Cu₂KCs₂Fr₂F₁₄ (P2₁/c) by ML-r²SCAN → conduction-band effective mass 22.4 m0
ZnSi2O5 (P21/c) by ML-r²SCAN → conduction-band effective mass 0.51 m0
La₅C₂Cl₉ (P1̄) by ML-r²SCAN → conduction-band effective mass 6.1 m0
NiCuLa₂Ca₄O₁₂ (P3̄m1) by ML-r²SCAN+U → conduction-band effective mass 4.7 m0
Mn₉P₈O₃₂ (P1̄) by ML-r²SCAN+U → conduction-band effective mass 6.3 m0
Na3MnV(PO4)2F2 (P-1) by ML-r²SCAN+U → conduction-band effective mass 17.8 m0
Se₁₂H₈F₂N₂S₂ (P1̄) by ML-r²SCAN+rVV10 → conduction-band effective mass 1.03 m0
LaCuO2 (R-3m) by ML-r²SCAN, over all directions → conduction-band effective mass 0.81 m0
potassium cerium lanthanum selenide K₃CeLa₂Se₆ (C2/m) by ML-r²SCAN+rVV10 → conduction-band effective mass 7.2 m0
Ca3NiGe2O8F4 (Pnma) by ML-r²SCAN+U → conduction-band effective mass 7.8 m0
Hf₁₅SiO₃₂ (P1) by ML-r²SCAN → conduction-band effective mass 4.0 m0
Mg4CdSe5 (P3m1) by ML-r²SCAN → conduction-band effective mass 0.217 m0
Tl2Ge2Br3Cl3 (R3m) by ML-r²SCAN+rVV10 → conduction-band effective mass 0.36 m0
lithium ruthenium oxide LiRuO₃ (R3̄) by ML-r²SCAN → conduction-band effective mass 7.3 m0
BaOsP₂O₈ (C2/m) by ML-r²SCAN → conduction-band effective mass 11.2 m0
Ga2Al2Sb2O9 (P-1) by ML-r²SCAN → conduction-band effective mass 0.76 m0
lead cadmium sulfide PbCdS₂ (R3̄m) by ML-r²SCAN+rVV10, without spin-orbit coupling, over all directions → conduction-band effective mass 0.247 m0
C₇H₉N₂NaO₆ (P1̄) by ML-r²SCAN+rVV10 → conduction-band effective mass 7.2 m0
Sr₃Rb₄AsCl₁₃ (P2₁/c) by ML-r²SCAN+rVV10 → conduction-band effective mass 6.0 m0
Ba3Fe6Sn2O16 (Pm) by ML-r²SCAN+U → conduction-band effective mass 2.24 m0
sodium tungsten fluoride Na₂WF₆ (Fm3̄m) by ML-r²SCAN+U+rVV10 → conduction-band effective mass 15.7 m0
VK₃O₂S₂ (Fmm2) by ML-r²SCAN+rVV10 → conduction-band effective mass 2.8 m0
Sc₅AsS₆ (P1̄) by ML-r²SCAN → conduction-band effective mass 0.47 m0
TiVI6 (P-31m) by ML-r²SCAN+U+rVV10 → conduction-band effective mass 3.1 m0
strontium actinium tungsten oxide Sr₈Ac₂W₄O₂₃ (Pnma) by ML-r²SCAN → conduction-band effective mass 2.29 m0
BeV2O6 (Ia-3) by ML-r²SCAN → conduction-band effective mass 2.42 m0
Mn₃B₇O₁₃I (P2₁) by ML-r²SCAN+U → conduction-band effective mass 8.8 m0
Na21Li3Te8BrF7 (Pm-3m) by ML-r²SCAN+rVV10 → conduction-band effective mass 0.29 m0
potassium aluminum fluoride K₇AlF₁₀ (Cmc2₁) by ML-r²SCAN → conduction-band effective mass 0.60 m0
ScO₄N (I4) by ML-r²SCAN, without spin-orbit coupling, over all directions → conduction-band effective mass 5.3 m0
Ag₃CrS₂O₂F (P1̄) by ML-r²SCAN → conduction-band effective mass 1.54 m0
C₈H₈ClN₃S (C2) by ML-r²SCAN+rVV10 → conduction-band effective mass 5.0 m0